A fitted model's guesses for possibly hypothetical materials (not simulated directly):

Ba16Bi31Mg7Zn8 (space group P3) by ML-r2SCAN+rVV10 → interband ε2 at 1.25 eV 7.8
Ag12Al6AuBSr5Zn2 (space group Cmcm) by ML-r²SCAN → interband ε2 at 1.25 eV 26.3
Ag3Ga8Sc3 (space group Immm) by ML-r²SCAN → interband ε2 at 1.25 eV 38.2
Ag3O4Sc9Se8 (space group I-4m2) by ML-r²SCAN → interband ε2 at 1.25 eV 5.12
Ag2CsSiS4 (space group I-4) by ML-r²SCAN → interband ε2 at 1.25 eV 2.09
Ni8PSn2 (space group Pm) by ML-r²SCAN → interband ε2 at 1.25 eV 32.8
Ir4MgNi3Y2 (space group P-4m2) by ML-r²SCAN → interband ε2 at 1.25 eV 39.0
Ag2RhZn3 (space group Cmmm) by ML-r²SCAN → interband ε2 at 1.25 eV 20.9
Ag8Cu3Fe9Ir2Rh6 (space group C2/m) by ML-r²SCAN → interband ε2 at 1.25 eV 37.0
Ge4LaRh6 (space group P-6m2) by ML-r²SCAN → interband ε2 at 1.25 eV 30.4
AlCu2Ti (space group P4/mmm) by ML-r²SCAN → interband ε2 at 1.25 eV 19.7
Lu2AlGaB8 (space group P6/mmm) by ML-r²SCAN → interband ε2 at 1.25 eV 17.3